{"compound": "RuLuCa2", "space_group": "Pnma", "method": "ML-r2SCAN", "transport spin polarization [%]": -2}
{"compound": "NiRu2Pd", "space_group": "R-3m", "method": "ML-r2SCAN", "transport spin polarization [%]": -5}
{"compound": "IrSn6Ni3La", "space_group": "R-3m", "method": "ML-r2SCAN", "transport spin polarization [%]": 14}
{"compound": "RuCoSe4", "space_group": "P21/c", "method": "ML-r2SCAN", "transport spin polarization [%]": 97}
{"compound": "Cu3CoCa4", "space_group": "Pmm2", "method": "ML-r2SCAN", "transport spin polarization [%]": 16}
{"compound": "Au3Rh14Ni3", "space_group": "C2221", "method": "ML-r2SCAN", "transport spin polarization [%]": 1}
{"compound": "AuCu2Pd6", "space_group": "Fmmm", "method": "ML-r2SCAN", "transport spin polarization [%]": 16}
{"compound": "Co2PdSe4", "space_group": "Fd-3m", "method": "ML-r2SCAN", "transport spin polarization [%]": 15}